Within ML-r2SCAN, LaMgSb2 (Pbcm) is found to have a plasma frequency of 2.97 eV. Within ML-r²SCAN+rVV10 with HSE06 band edges, monolayer BiOI supported on Mg(10-10) (remark: this method failed a lab check) is found to have an electron barrier of -0.68 eV.